# Estimates from a network trained on simulations for possibly hypothetical materials

We ran ML-DFT-r2SCAN on Ba3Sr3Cd2Cu4Ge6 [Amm2] and found that its predicted Eg is 0.0 eV. When FeB₇As₈O₃₂ [I4̄] is calculated with ML-r2SCAN+U, the predicted Eg is 3.5 eV. We ran ML-DFT-r2SCAN on Cs₂Y₆Ni₃Ag₃C₁₉ [P4/mmm] and found that its predicted Eg is 0.0 eV. When the gallium selenide Ga₆Se [P2₁/c] is calculated with ML-r2SCAN+rVV10, the predicted Eg is 0.0 eV. We ran ML-DFT-r2SCAN on MnP₃O₉ [Pccn] and found that its predicted Eg is 1.4 eV. When the vanadium palladium iridium oxide V₂PdIrO₈ [Cmm2] is calculated with ML-DFT-r2SCAN, the predicted Eg is 0.0 eV. We ran ML-DFT-r2SCAN on the cesium silver hafnium telluride CsAgHfTe₃ [R3] and found that its predicted Eg is 0.6 eV. We ran ML-DFT-r2SCAN on Ac2Zn2O5 [C2/c] and found that its predicted Eg is 2.6 eV. When U₅ScAl₃ intermetallic [P6̄2m] is calculated with ML-DFT-r2SCAN, the predicted Eg is 0.0 eV. When Sr₃₃In₂C₆N₃₂ [P4₂/mnm] is calculated with ML-DFT-r2SCAN, the predicted Eg is 0.9 eV. We ran ML-DFT-r2SCAN on Zr₃IrSeO₃ [R3̄m] and found that its predicted Eg is 0.0 eV. When the cadmium lanthanum scandium oxide CdLaScO₄ [I4mm] is calculated with ML-DFT-r2SCAN, the predicted Eg is 2.8 eV. When NaHf₂Al₃C₃N₂ [P6₃/mmc] is calculated with ML-DFT-r2SCAN, the predicted Eg is 0.0 eV. When Ba₂Hf₃Ti₃H₂I₂N₈ [Pm] is calculated with ML-DFT-r2SCAN, the predicted Eg is 1.1 eV. When InSnAs [Imm2] is calculated with ML-r2SCAN+rVV10, the predicted Eg is 0.0 eV. We ran ML-DFT-r2SCAN on Hf2Pd2SbAs [Pm] and found that its predicted Eg is 0.2 eV.